Neural-network predictions for possibly hypothetical materials (not first-principles results).

crystal, theory, remark, hole barrier from the first layer into the second [eV]
β-Al0.75In0.25GaO3/β-Al0.5In0.5GaO3 on β-Al0.75In0.25GaO3(−201), an ML model of a dielectric-dependent hybrid with spin–orbit coupling, this method failed a lab check, -0.4
Sr0.5Pb0.5HfO3/KTa0.75Nb0.25O3 on LaScO3(001), an ML model of a dielectric-dependent hybrid with spin–orbit coupling, this method failed a lab check, 0.8
junction between BaxPb1−xSnO3 (x = 0.5) and PbTiO3 on a (001) SrSnO3 substrate, an ML model of a dielectric-dependent hybrid with spin–orbit coupling, this method failed a lab check, -1.0
junction between β-(AlxIn1−x)2O3 (x = 0.75) and β-AlxIn1−xGaO3 (x = 0.5) on a (001) β-Ga2O3 substrate, an ML model of a dielectric-dependent hybrid with spin–orbit coupling, this method failed a lab check, -0.5
BaSn0.5Ti0.5O3/KSbO3 on LSAT(001), an ML model of a dielectric-dependent hybrid with spin–orbit coupling, this method failed a lab check, 0.4
junction between BaHfxTi1−xO3 (x = 0.25) and KTaO3 on a (001) PbHfO3 substrate, an ML model of a dielectric-dependent hybrid with spin–orbit coupling, this method failed a lab check, 0.1
junction between BiScxIn1−xO3 (x = 0.75) and YxBi1−xScO3 (x = 0.5) on a (001) LaScO3 substrate, an ML model of a dielectric-dependent hybrid with spin–orbit coupling, this method failed a lab check, 0.0
PbZr0.75Ti0.25O3/BaZrO3 on GdScO3(001), an ML model of a dielectric-dependent hybrid with spin–orbit coupling, this method failed a lab check, 1.2
junction between KTaO3 and CaZrxTi1−xO3 (x = 0.75) on a (001) CaZr0.75Ti0.25O3 substrate, an ML model of a dielectric-dependent hybrid with spin–orbit coupling, this method failed a lab check, 0.2
junction between BiGaO3 and PbTiO3 on a (001) KNbO3 substrate, an ML model of a dielectric-dependent hybrid with spin–orbit coupling, this method failed a lab check, -0.2
junction between Ba0.5Sr0.5Zr0.75Ti0.25O3 and PbZrxSn1−xO3 (x = 0.5) on a (001) KTaO3 substrate, an ML model of a dielectric-dependent hybrid with spin–orbit coupling, this method failed a lab check, -0.9
junction between β-(AlxGa1−x)2O3 (x = 0.375) and β-(AlxIn1−x)2O3 (x = 0.75) on a (−201) β-Al0.25Ga1.75O3 substrate, an ML model of a dielectric-dependent hybrid with spin–orbit coupling, this method failed a lab check, -0.1
KTa0.25Nb0.75O3/KTaO3 on LaInO3(001), an ML model of a dielectric-dependent hybrid with spin–orbit coupling, this method failed a lab check, 0.2
junction between KTaO3 and LaxBi1−xAlO3 (x = 0.5) on a (001) YInO3 substrate, an ML model of a dielectric-dependent hybrid with spin–orbit coupling, this method failed a lab check, -0.3
junction between BiScO3 and SrSnO3 on a (001) LaInO3 substrate, an ML model of a dielectric-dependent hybrid with spin–orbit coupling, this method failed a lab check, 1.2
BiAlO3/LaGaO3 on SrTiO3(001), an ML model of a dielectric-dependent hybrid with spin–orbit coupling, this method failed a lab check, 0.8
junction between β-AlxIn1−xGaO3 (x = 0.5) and β-(AlxGa1−x)2O3 (x = 0.125) on a (001) β-Al1.5In0.25Ga0.25O3 substrate, an ML model of a dielectric-dependent hybrid with spin–orbit coupling, this method failed a lab check, 0.3
NaNbO3/SrGeO3 on La0.5Y0.5AlO3(001), an ML model of a dielectric-dependent hybrid with spin–orbit coupling, this method failed a lab check, -0.2
junction between BaxSr1−xTiO3 (x = 0.5) and SrZrxHf1−xO3 (x = 0.75) on a (001) Ca0.5Pb0.5HfO3 substrate, an ML model of a dielectric-dependent hybrid with spin–orbit coupling, this method failed a lab check, 0.9
junction between PbZrxGe1−xO3 (x = 0.25) and BaxSr1−xTiO3 (x = 0.5) on a (001) Sr0.5Pb0.5Zr0.25Ti0.75O3 substrate, an ML model of a dielectric-dependent hybrid with spin–orbit coupling, this method failed a lab check, 0.5
junction between PbHfxTi1−xO3 (x = 0.25) and Y0.5Bi0.5Al0.25Sc0.75O3 on a (001) LaScO3 substrate, an ML model of a dielectric-dependent hybrid with spin–orbit coupling, this method failed a lab check, 0.1
junction between BaHfxGe1−xO3 (x = 0.5) and Ba0.5Pb0.5Sn0.5Ti0.5O3 on a (001) LaSc0.5Lu0.5O3 substrate, an ML model of a dielectric-dependent hybrid with spin–orbit coupling, this method failed a lab check, -0.5
junction between β-(AlxGa1−x)2O3 (x = 0.375) and β-AlxIn1−xGaO3 (x = 0.75) on a (001) β-Al0.75In0.5Ga0.75O3 substrate, an ML model of a dielectric-dependent hybrid with spin–orbit coupling, this method failed a lab check, 0.0
β-Al1.25In0.25Ga0.5O3/β-AlIn0.5Ga0.5O3 on β-Al0.75In0.25GaO3(001), an ML model of a dielectric-dependent hybrid with spin–orbit coupling, this method failed a lab check, -0.3
BaHf0.25Ge0.75O3/K0.5Na0.5Ta0.5Nb0.5O3 on PbZr0.5Ti0.5O3(001), an ML model of a dielectric-dependent hybrid with spin–orbit coupling, this method failed a lab check, 0.0
junction between KTaxNb1−xO3 (x = 0.5) and LaLuxSc1−xO3 (x = 0.5) on a (001) AgNbO3 substrate, an ML model of a dielectric-dependent hybrid with spin–orbit coupling, this method failed a lab check, -0.5
junction between La0.5Bi0.5Al0.5Lu0.5O3 and NaTaO3 on a (001) Ca0.5Pb0.5TiO3 substrate, an ML model of a dielectric-dependent hybrid with spin–orbit coupling, this method failed a lab check, 1.1
junction between BiAlO3 and KNbO3 on a (001) SrTiO3 substrate, an ML model of a dielectric-dependent hybrid with spin–orbit coupling, this method failed a lab check, 0.6
BaTiO3/YScO3 on KNbO3(001), an ML model of a dielectric-dependent hybrid with spin–orbit coupling, this method failed a lab check, 0.3
junction between La0.5Y0.5Al0.5Sc0.5O3 and Sr0.5Ca0.5Hf0.25Sn0.75O3 on a (001) K0.5Ag0.5Ta0.75Sb0.25O3 substrate, an ML model of a dielectric-dependent hybrid with spin–orbit coupling, this method failed a lab check, 0.7
junction between SrTixGe1−xO3 (x = 0.25) and NaSbO3 on a (001) SrZr0.25Ti0.75O3 substrate, an ML model of a dielectric-dependent hybrid with spin–orbit coupling, this method failed a lab check, 0.9
junction between SrHfxTi1−xO3 (x = 0.5) and PbHfxTi1−xO3 (x = 0.5) on a (001) SrTiO3 substrate, an ML model of a dielectric-dependent hybrid with spin–orbit coupling, this method failed a lab check, -1.2